Estimates, from a fitted model

Columns: ML-estimated volume per atom [Å³]; ML-estimated bulk modulus [GPa]; ML-estimated Young's modulus [GPa]; ML-estimated thermal conductivity [W/(m K)]; ML-estimated Debye temperature [K]
BrC4O4Ta is 19.04, 16.8, 25, 3.80, 202
SbCH5N2Br6 is 20.2, 10.5, 13, 0.82, 148
Co5P6H6O18 is 11.14, 52, 78, 3.20, 447
V2PrK2TeS6 is 25.7, 25.8, 33, 0.95, 214
Ba6K3N6O (P21/c, #14) is 24.2, 36.9, 40, 1.20, 200
As9Rb4Se9 is 30.5, 13.9, 20, 0.74, 150
Ag3Tl2CsSe5 is 28.0, 24.3, 28, 0.378, 133
CeRb2Cl3F2 (P-1, #2) is 26.6, 23.6, 31, 1.05, 203
Ga2CaTe4 is 31.0, 27.5, 38, 1.07, 179
Hg3H is 20.0, 22.7, 17, 13.6, 82.7
OsYPO is 15.52, 164, 190, 9.2, 368
Cr3Tb2H2Se2O17 is 12.73, 79, 80, 2.41, 361
Nd7Sb11Br4 (Pnma, #62) is 28.7, 60, 74, 8.2, 227
CsMg4H9 is 12.87, 32.3, 60, 4.49, 466
HoPrSe2O is 22.1, 82, 90, 1.53, 250
Rh3La2Sb4 is 22.6, 94, 110, 7.4, 246